{"compound": "BaCu2Si", "space_group": "R3m", "method": "ML-DFT (r2SCAN)", "predicted energy band gap [eV]": 0.00}
{"compound": "Ge2SeCl2", "space_group": "R3m", "system": "interstitial hydrogen atom", "method": "an ML model of the study of a defect (r2SCAN+rVV10, against HSE06's band edges)", "remark": "further charges may be stable", "E_f(defect) at EF = (EV + EC)/2 for the most favorable chemical potentials [eV]": 1.31}
{"compound": "Sc5Ga3", "space_group": "I4/mcm", "system": "Sc–Ga antisite pair, charge: 0", "method": "ML-DFT (r2SCAN)", "swap energy ΔE_swap for two nearby atoms [eV]": 2.32}
{"compound": "diamond (111)–NbB2 interface", "method": "ML-r2SCAN with HSE06 band edges", "remark": "this method failed a lab check", "n-type SBH [eV]": 4.36}